Estimates, from a fitted model

# ML-estimated atomic volume [Å³]; ML-estimated formation energy [eV per atom]; ML-estimated total thermal conductivity [W/(m K)]
CsCa9P7CuO28: 13.3 -3.05 2.7
Sn2H2Fe2OF10: 13.0 -2.23 1.1
Nd2LiMoO6: 12.2 -2.99 2.2
K2MnSnTe4: 34 -0.73 0.71
SnTiPd: 19.4 -0.66 7.9
Ti3Si3TeN6O29: 14.0 -1.45 2.5
ScAgGeS4: 21 -1.01 1.0
C3F5H9SSiTe: 12.4 -0.93 1.4
NbSiSb: 18.0 -0.49 13
Ca8SSe7: 26 -2.32 6.1
CuNi10Ga9: 12.5 -0.41 36
SbSCl3F6: 20 -1.54 0.77
Lu3Si2ClO8: 13.1 -3.51 3.2
CeNaBi: 31 -0.74 1.5
Ca4Mn3Fe3CO15: 11.5 -2.37 3.2
MoNiGe: 13.4 -0.27 5.2